compound & space group & system & functional & remark & result \\
\hline
YRu₂B₂(010) slab & #70 & - & ML-DFT (r2SCAN) & - & workfunction 4.3 eV \\
CsAu(110)/HgCdTe₂(100) [zincblende (110)] interface & - & - & ML-r2SCAN+rVV10 with HSE06 band edges & - & valence band step from HgCdTe₂ to CsAu -0.1 eV \\
Gd₅As₄S & #12 & - & ML-r2SCAN+rVV10 & - & formation energy from the elements -1.9 eV/atom \\
Ca₃S₃Cl₂(150) slab & #63 & from the bulk band edges & ML-DFT (r2SCAN) & - & ionisation energy 5.0 eV \\
amorphous Ti69Zr31 oxide & - & - & ML-r2SCAN+rVV10 & a learned potential made the glass & tensile modulus 130 GPa \\
film of Pd₂As on GaAs(001) & - & - & ML-DFT (r2SCAN) & - & interface energy per unit area 0.7 J/m2 \\
CuB15H10C6N5 & Cm & - & ML-r2SCAN+rVV10 & - & m_e* 3 m₀ \\
Sn(100)/YGe₃(001) & - & - & ML-r2SCAN+rVV10 & this method failed a lab check & work of separation W_sep 1.2 J/m2 \\
Ca₄RuZn & #216 & - & ML-DFT (r2SCAN) & - & modulus of rigidity 15 GPa \\
Ba₂CaY₂ZrSb₂O₁₁ & #71 & 300 K & ML-DFT (r2SCAN) & - & lattice thermal conductivity without isotope scattering 1.8 W/(m K) \\
C₉H₉Br₃N₂O₃(01-2) slab & #2 & - & ML-DFT (r2SCAN) & - & surface energy γ 0.1 J/m2 \\
Mg2Ge2AsP3 & C2 & Ge vacancy, in the growth that favours it most & ML-r2SCAN with HSE06 band edges & further charges may be stable & defect formation energy at mid-gap 2.0 eV \\